Formula	Symmetry	Method	Direct absorption at 589 nm [per μm]
rubidium holmium silver sulfide (RbHo2Ag3S5)	Cmcm	ML-r2SCAN+rVV10 shifted to the HSE06 gap	0